formula, space group, case, theory, remark, result
K3Sc(PO4)2, Pc, "(010) surface, from the bulk band edges", ML-r²SCAN, -, VBM depth below vacuum 6.10 eV
amorphous aluminum strontium silicon oxide (Al0.58Sr0.23Si0.19O1.48), -, -, an ML model of a learned potential, -, density 3.15 g cm⁻³
"MgTe0.8125Se0.1875/MgTe interface, pseudomorphic on Al0.625Ga0.375Sb(001)", -, -, ML-HSE06+SOC, this method failed a lab check, conduction band offset ΔE_c (positive if lower in MgSe0.1875Te0.8125) 0.20 eV
SrFe5O8, F-43m, -, ML-r2SCAN+U, -, modulus of rigidity 48.3 GPa
"amorphous SiAlSrON (25.4 at.% Si, 7.8 at.% Al, 4.1 at.% Sr, 54.5 at.% O and 8.1 at.% N)", -, -, an ML model of a learned potential, -, density 2.71 g cm⁻³
"Al0.125In0.875As/In0.875Al0.125As0.3125P0.6875 interface, pseudomorphic on InP(001)", -, -, ML-HSE06+SOC, this method failed a lab check, conduction band offset ΔE_c (positive if lower in In0.875Al0.125As) 0.31 eV
Zr2MgTa, P21/m, -, ML-r²SCAN, -, heat of formation 0.08 eV per atom
MnNb2S6, P-1, -, ML-r2SCAN+rVV10, -, CBM effective mass 1.30 m_e
(131) LuY2PtC surface, Cmcm, -, ML-r²SCAN, -, surface energy γ 1.17 J/m²
monolayer Bi2Se3 on PtTe, -, -, ML-r2SCAN+rVV10 with HSE06 band edges, this method failed a lab check, electron injection barrier -0.49 eV
amorphous bismuth titanium lanthanum oxide (Bi0.47Ti0.43La0.1O1.715), -, -, ML-r2SCAN+rVV10, a learned potential made the glass, energy of formation -2.53 eV per atom
BaHg8, I4/mmm, -, ML-r²SCAN, -, estimated energy band gap 0.00 eV
"MgS/Cd0.125Mg0.875S0.9375Se0.0625 interface, pseudomorphic on InAs0.5625P0.4375(110)", -, -, ML-HSE06+SOC, this method failed a lab check, valence band offset ΔE_v (positive if lower in Cd0.125Mg0.875S0.9375Se0.0625) -0.27 eV
BiBSe3, Pnma, -, ML-r2SCANh, without LO-TO splitting, ω_max(Γ) 788 1/cm
(001) AgCd2GaS4 surface, I-42m, -, ML-r2SCAN+rVV10, -, surface energy γ 0.70 J/m²
Cs2Mg4BeSi2As6, I-4, arsenic-site vacancy (V_As), ML-r2SCAN+rVV10 with HSE06 band edges, further charges may be stable, (0/+) thermodynamic transition level above the valence band edge 1.28 eV